Rough figures, taken from calculations and perturbed at random.

The approximate r2SCAN meta-GGA prediction for the segregation energy relative to bulk silicon of the Si0.5Ge0.5/Si(111) heterostructure with an interfacial Ge or Si atom replaced by Be (1.95 × 10¹⁴ atoms per square centimeter) (remark: the alloy is an ordered stand-in) is about -0.6 eV.
In the approximate r2SCAN meta-GGA description of boron incorporated on aluminum, gallium or indium sites at the interface between In0.5Al0.5As and the In0.5Ga0.5As(001) substrate (0.72 × 10¹⁴ atoms per square centimeter), the energy to transfer the dopant from the In0.5Al0.5As interior to the interface is about -0.07 eV.
The energy to transfer the dopant from the Si0.75Ge0.25 interior to the interface obtained with approximate r2SCAN meta-GGA for the Si0.75Ge0.25/Si(001) heterostructure with an interfacial Ge or Si atom replaced by Se (0.84 × 10¹⁴ atoms per square centimeter) (remark: the alloy is an ordered stand-in) is -0.03 eV.
The approximate HSE06 hybrid DFT prediction for the energy to transfer the dopant from the Si0.5Ge0.5 interior to the interface of the Si0.5Ge0.5/Si(111) heterostructure with an interfacial Ge or Si atom replaced by P (1.95 × 10¹⁴ atoms per square centimeter) (remark: the alloy is an ordered stand-in) is -0.08 eV.
Modelling Be in place of Ge at the interface of GaAs on Ge(110) (1.46×10¹⁴ per cm²) with approximate r2SCAN meta-GGA, one finds that the segregation energy relative to bulk germanium is about -0.12 eV.
Checked the approximate HSE06 hybrid DFT energy to transfer the dopant from the GaN interior to the interface for an interstitial fluorine atom at the interface of In0.25Ga0.75N grown on (0001)-oriented GaN (2.85 × 10¹⁴ atoms per square centimeter) and got -0.64 eV.
